Rough figures, taken from calculations and perturbed at random

At the approximate HSE06 level, the B_C-Cl_C pair in 4H-SiC shows a thermodynamic charge transition level (+1/0) from the valence band of 2.42 eV.
According to approximate HSE06, one Fe atom in place of a host Ga atom next to Be at a site normally held by Ga in hexagonal GaN has a transition level above valence band (+1/0) of -0.21 eV.
At the approximate HSE06 level, F occupying one O site immediately neighbouring substitutional W on the Hf site in Hf0.5Zr0.5O2 in hafnia's polar orthorhombic form, with Hf and Zr in alternate (001) planes (remark: some electrons of F_O–W_Hf(-2) may be the host's own) shows an energy of the -1/-2 transition above the valence band top of 4.23 eV.
According to approximate HSE06, a complex of a C_O substitution and a vacant O site in monoclinic HfO2 has a location of ε(-1/-2) above the valence band edge of 4.51 eV.
At the approximate HSE06 level, B occupying one Si site with substitutional Au on the Si site as its nearest neighbour in diamond cubic Si (Fd-3m) (remark: at or just beyond a band edge in HSE06) shows a +2/+1 ionization level above the VBM of -0.37 eV.
At the approximate HSE06 level, a vacant In site in bixbyite In2O3 (Ia-3) (remark: v_In(+2) can rearrange into a lower defect; the host may rearrange around v_In(+2); the host may rearrange around v_In(+1)) shows a ε(+2/+1) − E_V of 0.55 eV.
According to approximate HSE06, the Ge vacancy in the first coordination shell of a single F atom replacing O in rutile GeO2 (remark: F_O–v_Ge(+2) can rearrange into a lower defect; the host may rearrange around F_O–v_Ge(+2); a lower state of F_O–v_Ge(+2) may be missing; F_O–v_Ge(+1) can rearrange into a lower defect; the host may rearrange around F_O–v_Ge(+1); F_O–v_Ge can rearrange into a lower defect) has a ε(+2/+1) referenced to the valence band edge of 0.88 eV.